Approximate values from a learned model for known or invented materials (not first-principles results):

| Compound | Functional | Remark | Result |
|---|---|---|---|
| PbTi₀.₂₅Zr₀.₇₅O₃/LaIn₀.₅Sc₀.₅O₃ heterojunction, coherently strained to (001)-oriented SrSn₀.₅Ti₀.₅O₃ | an ML model of a dielectric-dependent hybrid+SOC | this method failed a lab check | valence band lineup (PbZr₀.₇₅Ti₀.₂₅O₃ measured from LaSc₀.₅In₀.₅O₃) 0.9 eV |
| PbSnO₃/CaTiO₃ heterojunction, coherently strained to (001)-oriented KTa₀.₅Sb₀.₅O₃ | an ML model of a dielectric-dependent hybrid+SOC | this method failed a lab check | valence band lineup (PbSnO₃ measured from CaTiO₃) 0.4 eV |
| NaNb₀.₅Ta₀.₅O₃/Pb₀.₅Ca₀.₅HfO₃ heterojunction, coherently strained to (001)-oriented PbHfO₃ | an ML model of a dielectric-dependent hybrid+SOC | this method failed a lab check | valence band lineup (NaTa₀.₅Nb₀.₅O₃ measured from Ca₀.₅Pb₀.₅HfO₃) -0.7 eV |
| Ba0.5Sr0.5TiO3/NaTaO3 on SrTiO3(001) | an ML model of a dielectric-dependent hybrid+SOC | this method failed a lab check | valence band lineup (Ba₀.₅Sr₀.₅TiO₃ measured from NaTaO₃) 0.7 eV |
| NaTaO₃/Pb₀.₅Sr₀.₅TiO₃ heterojunction, coherently strained to (001)-oriented SrZrO₃ | an ML model of a dielectric-dependent hybrid+SOC | this method failed a lab check | valence band lineup (NaTaO₃ measured from Sr₀.₅Pb₀.₅TiO₃) -0.8 eV |
| β-Al₀.₂₅In₀.₂₅Ga₁.₅O₃/β-Ga₁.₅Al₀.₅O₃ heterojunction, coherently strained to (2̄01)-oriented β-Al₀.₇₅Ga₁.₂₅O₃ | an ML model of a dielectric-dependent hybrid+SOC | this method failed a lab check | valence band lineup (β-Al₀.₂₅In₀.₂₅Ga₁.₅O₃ measured from β-Al₀.₅Ga₁.₅O₃) 0.2 eV |
| LaAl0.75Sc0.25O3/PbZrO3 on PbZr0.25Sn0.75O3(001) | an ML model of a dielectric-dependent hybrid+SOC | this method failed a lab check | valence band lineup (LaAl₀.₇₅Sc₀.₂₅O₃ measured from PbZrO₃) -0.8 eV |
| β-Ga₁.₅In₀.₅O₃/β-Al₀.₇₅In₀.₅Ga₀.₇₅O₃ heterojunction, coherently strained to (2̄01)-oriented β-Al₀.₂₅Ga₁.₇₅O₃ | an ML model of a dielectric-dependent hybrid+SOC | this method failed a lab check | valence band lineup (β-In₀.₅Ga₁.₅O₃ measured from β-Al₀.₇₅In₀.₅Ga₀.₇₅O₃) 0.0 eV |
| β-AlGaO₃/β-Ga₀.₅Al₁.₅O₃ heterojunction, coherently strained to (001)-oriented β-Ga₂O₃ | an ML model of a dielectric-dependent hybrid+SOC | this method failed a lab check | valence band lineup (β-AlGaO₃ measured from β-Al₁.₅Ga₀.₅O₃) 0.2 eV |
| β-Al₀.₅In₀.₂₅Ga₁.₂₅O₃/β-Al₁.₂₅In₀.₂₅Ga₀.₅O₃ heterojunction, coherently strained to (2̄01)-oriented β-In₀.₂₅Ga₁.₇₅O₃ | an ML model of a dielectric-dependent hybrid+SOC | this method failed a lab check | valence band lineup (β-Al₀.₅In₀.₂₅Ga₁.₂₅O₃ measured from β-Al₁.₂₅In₀.₂₅Ga₀.₅O₃) 0.3 eV |
| PbTiO₃/Na₀.₅K₀.₅TaO₃ heterojunction, coherently strained to (001)-oriented BaTiO₃ | an ML model of a dielectric-dependent hybrid+SOC | this method failed a lab check | valence band lineup (PbTiO₃ measured from K₀.₅Na₀.₅TaO₃) 1.2 eV |
| β-Ga₀.₅Al₁.₅O₃/β-Ga₁.₇₅In₀.₂₅O₃ heterojunction, coherently strained to (2̄01)-oriented β-AlGaO₃ | an ML model of a dielectric-dependent hybrid+SOC | this method failed a lab check | valence band lineup (β-Al₁.₅Ga₀.₅O₃ measured from β-In₀.₂₅Ga₁.₇₅O₃) -0.6 eV |
| BiIn0.75Lu0.25O3/SrTiO3 on SrTiO3(001) | an ML model of a dielectric-dependent hybrid+SOC | this method failed a lab check | valence band lineup (BiIn₀.₇₅Lu₀.₂₅O₃ measured from SrTiO₃) 0.7 eV |
| BiSc₀.₇₅Al₀.₂₅O₃/LaLu₀.₇₅Sc₀.₂₅O₃ heterojunction, coherently strained to (001)-oriented BiAl₀.₂₅Sc₀.₇₅O₃ | an ML model of a dielectric-dependent hybrid+SOC | this method failed a lab check | valence band lineup (BiAl₀.₂₅Sc₀.₇₅O₃ measured from LaSc₀.₂₅Lu₀.₇₅O₃) 0.4 eV |
| KSbO₃/KTaO₃ heterojunction, coherently strained to (001)-oriented CaZr₀.₇₅Ti₀.₂₅O₃ | an ML model of a dielectric-dependent hybrid+SOC | this method failed a lab check | valence band lineup (KSbO₃ measured from KTaO₃) -0.2 eV |
| β-Al₁.₂₅In₀.₅Ga₀.₂₅O₃/β-Al₀.₅In₀.₂₅Ga₁.₂₅O₃ heterojunction, coherently strained to (001)-oriented β-Al₀.₅Ga₁.₅O₃ | an ML model of a dielectric-dependent hybrid+SOC | this method failed a lab check | valence band lineup (β-Al₁.₂₅In₀.₅Ga₀.₂₅O₃ measured from β-Al₀.₅In₀.₂₅Ga₁.₂₅O₃) -0.1 eV |
| BaTi₀.₂₅Zr₀.₇₅O₃/SrTiO₃ heterojunction, coherently strained to (001)-oriented KNb₀.₇₅Sb₀.₂₅O₃ | an ML model of a dielectric-dependent hybrid+SOC | this method failed a lab check | valence band lineup (BaZr₀.₇₅Ti₀.₂₅O₃ measured from SrTiO₃) -0.5 eV |
| β-Al₀.₇₅In₀.₅Ga₀.₇₅O₃/β-Ga₁.₇₅Al₀.₂₅O₃ heterojunction, coherently strained to (2̄01)-oriented β-Al₁.₂₅In₀.₅Ga₀.₂₅O₃ | an ML model of a dielectric-dependent hybrid+SOC | this method failed a lab check | valence band lineup (β-Al₀.₇₅In₀.₅Ga₀.₇₅O₃ measured from β-Al₀.₂₅Ga₁.₇₅O₃) 0.3 eV |
| BaZrO₃/Sr₀.₅Pb₀.₅Zr₀.₂₅Sn₀.₇₅O₃ heterojunction, coherently strained to (001)-oriented CaZrO₃ | an ML model of a dielectric-dependent hybrid+SOC | this method failed a lab check | valence band lineup (BaZrO₃ measured from Sr₀.₅Pb₀.₅Zr₀.₂₅Sn₀.₇₅O₃) -0.9 eV |
| NaTaO₃/CaTiO₃ heterojunction, coherently strained to (001)-oriented LSAT | an ML model of a dielectric-dependent hybrid+SOC | this method failed a lab check | valence band lineup (NaTaO₃ measured from CaTiO₃) -0.4 eV |
| Pb₀.₅Ca₀.₅HfO₃/Ag₀.₅K₀.₅NbO₃ heterojunction, coherently strained to (001)-oriented SrSnO₃ | an ML model of a dielectric-dependent hybrid+SOC | this method failed a lab check | valence band lineup (Ca₀.₅Pb₀.₅HfO₃ measured from K₀.₅Ag₀.₅NbO₃) 0.6 eV |
| Ba0.5Ca0.5Zr0.75Sn0.25O3/Ba0.5Pb0.5Zr0.75Hf0.25O3 on LSAT(001) | an ML model of a dielectric-dependent hybrid+SOC | this method failed a lab check | valence band lineup (Ba₀.₅Ca₀.₅Zr₀.₇₅Sn₀.₂₅O₃ measured from Ba₀.₅Pb₀.₅Zr₀.₇₅Hf₀.₂₅O₃) -1.1 eV |
| β-Al₁.₂₅In₀.₂₅Ga₀.₅O₃/β-Ga₁.₅Al₀.₅O₃ heterojunction, coherently strained to (2̄01)-oriented β-Al₁.₅In₀.₂₅Ga₀.₂₅O₃ | an ML model of a dielectric-dependent hybrid+SOC | this method failed a lab check | valence band lineup (β-Al₁.₂₅In₀.₂₅Ga₀.₅O₃ measured from β-Al₀.₅Ga₁.₅O₃) 0.0 eV |
| NaTaO3/KNbO3 on Ba0.5Sr0.5TiO3(001) | an ML model of a dielectric-dependent hybrid+SOC | this method failed a lab check | valence band lineup (NaTaO₃ measured from KNbO₃) -0.2 eV |
| β-Al₀.₇₅In₀.₅Ga₀.₇₅O₃/β-Ga₀.₅Al₁.₅O₃ heterojunction, coherently strained to (010)-oriented β-Ga₂O₃ | an ML model of a dielectric-dependent hybrid+SOC | this method failed a lab check | valence band lineup (β-Al₀.₇₅In₀.₅Ga₀.₇₅O₃ measured from β-Al₁.₅Ga₀.₅O₃) 0.2 eV |
| Na₀.₅K₀.₅NbO₃/Pb₀.₅Ba₀.₅TiO₃ heterojunction, coherently strained to (001)-oriented AgTaO₃ | an ML model of a dielectric-dependent hybrid+SOC | this method failed a lab check | valence band lineup (K₀.₅Na₀.₅NbO₃ measured from Ba₀.₅Pb₀.₅TiO₃) -1.0 eV |
| Ag₀.₅K₀.₅NbO₃/La₀.₅Y₀.₅Al₀.₂₅Lu₀.₇₅O₃ heterojunction, coherently strained to (001)-oriented NdScO₃ | an ML model of a dielectric-dependent hybrid+SOC | this method failed a lab check | valence band lineup (K₀.₅Ag₀.₅NbO₃ measured from La₀.₅Y₀.₅Al₀.₂₅Lu₀.₇₅O₃) 0.0 eV |
| BaTiO₃/Ag₀.₅K₀.₅TaO₃ heterojunction, coherently strained to (001)-oriented NdGaO₃ | an ML model of a dielectric-dependent hybrid+SOC | this method failed a lab check | valence band lineup (BaTiO₃ measured from K₀.₅Ag₀.₅TaO₃) 0.0 eV |
| PbSnO₃/LaSc₀.₇₅Al₀.₂₅O₃ heterojunction, coherently strained to (001)-oriented SrTiO₃ | an ML model of a dielectric-dependent hybrid+SOC | this method failed a lab check | valence band lineup (PbSnO₃ measured from LaAl₀.₂₅Sc₀.₇₅O₃) 0.5 eV |
| BaSn₀.₂₅Zr₀.₇₅O₃/Ba₀.₅Pb₀.₅Zr₀.₇₅Ge₀.₂₅O₃ heterojunction, coherently strained to (001)-oriented KTa₀.₅Sb₀.₅O₃ | an ML model of a dielectric-dependent hybrid+SOC | this method failed a lab check | valence band lineup (BaZr₀.₇₅Sn₀.₂₅O₃ measured from Ba₀.₅Pb₀.₅Zr₀.₇₅Ge₀.₂₅O₃) -1.0 eV |
| β-Al0.75Ga1.25O3/β-Al1.5Ga0.5O3 on β-Al1.25In0.25Ga0.5O3(001) | an ML model of a dielectric-dependent hybrid+SOC | this method failed a lab check | valence band lineup (β-Al₀.₇₅Ga₁.₂₅O₃ measured from β-Al₁.₅Ga₀.₅O₃) 0.2 eV |
| BaTiO₃/NaSbO₃ heterojunction, coherently strained to (001)-oriented Sr₀.₅Pb₀.₅TiO₃ | an ML model of a dielectric-dependent hybrid+SOC | this method failed a lab check | valence band lineup (BaTiO₃ measured from NaSbO₃) 1.0 eV |